These calculated values have been blurred a little, so none is exact.

If approximate r2SCAN+rVV10 with HSE06 band edges is used for the RuAl(110)/1L-WSSe (S side down) junction (remark: this method failed a lab check: a barrier's change between two contacts, against spectra), the resulting E_c − E_F at the interface is 0.90 eV.
For the E_c − E_F at the interface of a Hf3Rh5 contact on GaN(10-10) (remark: this method failed its lab check), approximate r2SCAN with HSE06 band edges yields 0.86 eV.
With approximate r2SCAN with HSE06 band edges, the E_c − E_F at the interface for NiAs on 6H-SiC(0001) (remark: this method failed its lab check) is 0.72 eV.
The approximate r2SCAN with HSE06 band edges functional places the E_c − E_F at the interface for a VPt2 contact on CdTe(110) (remark: this method failed its lab check) at about -0.3 eV.
In the approximate r2SCAN with HSE06 band edges description of a Lu3Si5 contact on AlGaN2(0001) (remark: this method failed its lab check), the E_c − E_F at the interface is about 1.87 eV.
As for Pnma Ni2Si(001) on a R-3c AlF3(01-12) substrate (remark: this method failed a lab check: a barrier's change between two metals on one substrate), the E_c − E_F at the interface with approximate r2SCAN+rVV10 with HSE06 band edges comes out at 2.95 eV.
The value we adopt for the approximate r2SCAN with HSE06 band edges E_c − E_F at the interface of an YGa6 contact on BeTe(001) (remark: this method failed its lab check) is 1.9 eV.
For a RhO2 contact on AlN(000-1) (remark: this method failed its lab check), approximate r2SCAN with HSE06 band edges gives the E_c − E_F at the interface as about 3.0 eV.
The approximate r2SCAN with HSE06 band edges functional places the E_c − E_F at the interface for a Lu3Si5 contact on Si(110), with interfacial As (remark: this method failed its lab check) at about 0.77 eV.
Applied to Fd-3m ZrW2(111) on a Cmc2_1 Si2N2O(110) substrate (remark: this method failed a lab check: a barrier's change between two metals on one substrate), approximate r2SCAN+rVV10 with HSE06 band edges gives the E_c − E_F at the interface as about 3.3 eV.
[approximate r2SCAN+rVV10 with HSE06 band edges] The E_c − E_F at the interface for Rh(001) bonded to YPO4(100) is about 3.9 eV.
With approximate r2SCAN with hybrid band edges, the conduction band lineup (Ta0.6Al0.4O2.1 measured from 4H-SiC) for a-Ta0.6Al0.4O2.1/4H-SiC (remark: a learned potential made the glass; this method failed a lab check: barrier for electrons) is 1.01 eV.
Next is Cr(110) bonded to LaScO3(010), where approximate r2SCAN+rVV10 with HSE06 band edges puts the E_c − E_F at the interface at about 2.24 eV.
